A machine-learned model estimated all of the following values to approximate the stated functional; they are not calculations or measurements. Some random noise has been added.

Result for Al at a site normally held by Ge at an interface site in the ScB12/Ge(110) stack (remark: an idealized interface), ML-estimated r2SCAN meta-GGA level, segregation energy (energy change on moving the dopant from inside the semiconductor to its most stable interface site): -0.6 eV.
[ML-estimated r2SCAN meta-GGA] The segregation energy (dopant energy at the best interface site minus that inside the semiconductor) for a single Te atom replacing Si at the junction of La (fcc) and Si(111) (remark: an idealized interface) is -0.51 eV.
Checked the ML-estimated r2SCAN meta-GGA relaxed adhesion energy (work per area to split the interface, minimized over which surface keeps the impurity) for a layer of Au(001) on a substrate of VC(001) with 2.1 atoms/nm² of B sandwiched between them (remark: not checked against measurements) and got 1.17 J m⁻².
The segregation energy (minimum dopant energy over interface sites minus its energy within the semiconductor) obtained with ML-estimated r2SCAN meta-GGA for B on the Si sublattice at the interface of Al on Si(110) (remark: an idealized interface) is about -0.9 eV.
With exchange and correlation described by ML-estimated r2SCAN meta-GGA, the interfacial segregation energy for an interstitial Cr atom placed at the Nb3Sn (relaxed from COD 1523423)-on-Si(100) interface (remark: an idealized interface) is -2.70 eV.
The ML-estimated HSE06 hybrid DFT functional places the stepwise interstitial binding energy for one Al atom in an interstitial position attached to a vacant site bordered by one Al in substitutional positions in diamond-cubic Ge (remark: all defects neutral) at about 4.70 eV.
The predicted relaxed separation energy per unit area for Cu(001) on CoSi(110) with 5.5 atoms/nm² of N between them (remark: not checked against measurements), using ML-estimated r2SCAN meta-GGA, is 1.8 J m⁻².
Note on H$_\text{Ge}$-Au$_\text{i}$ in diamond-cubic germanium: E$_{bind}$ (energy released on pairing) for neutral defects with ML-estimated HSE06 hybrid DFT is about 2.8 eV.
With ML-estimated HSE06 hybrid DFT, the binding energy (positive if they attract) (between neutral defects) for Ag on Mg's site next to P on O's site in MgO (Fm-3m) is 0.8 eV.
According to ML-estimated r2SCAN meta-GGA, the segregation energy (best interface site versus semiconductor bulk, negative values favour pile-up) for the Ni_i defect at the Sr/Si(100) interface (remark: an idealized interface) equals -0.8 eV.
If you need the segregation energy (negative when the best interface site is more stable than a site inside the semiconductor) for substitutional B at the interface between TiB and Si(100) (remark: an idealized interface), ML-estimated r2SCAN meta-GGA gives -1.2 eV.
Q: What is the ML-estimated HSE06 hybrid DFT E_b for neutral defects (positive if bound) for interstitial Ru next to interstitial Sc in diamond cubic Si (Fd-3m)? A: about 0.8 eV.
Using ML-estimated HSE06 hybrid DFT, we find that the interstitial trapping energy (energy before capture minus energy after, neutral charge states throughout) for the defect in diamond cubic Si (Fd-3m, cubic) made by adding one Cu atom in an interstitial position to a dopant-vacancy complex of composition PV is 4.1 eV.
The ML-estimated r2SCAN meta-GGA data give the segregation energy (dopant energy at the best interface site minus that inside the semiconductor) for one Sc atom in an interstitial position at the plane of contact between Pt and Si(111) (remark: an idealized interface) as -3.9 eV.
For the (Liᵢ + Pd(N)) complex in Si₂N₂O (Cmc2₁), the binding energy Eb (isolated defects minus complex) for neutral defects expected from ML-estimated HSE06 hybrid DFT is 4.0 eV.
For Ba on In's site next to Te on O's site in bixbyite In2O3 (Ia-3), ML-estimated HSE06 hybrid DFT gives the binding energy (positive if they attract) (between neutral defects) as 1.24 eV.
Based on ML-estimated HSE06 hybrid DFT, the incremental binding energy (separate cluster and interstitial minus the combined complex, all neutral) for the N_i defect held at the vacancy-centred Bi2V cluster in Si-I is estimated at 2.64 eV.
The relaxed interfacial work of separation for LiTaO3(10-10) covered first with Ti impurities at 1.1e15 cm⁻² and then with V(110) (remark: not checked against measurements), according to ML-estimated r2SCAN meta-GGA, is 2.2 J m⁻².
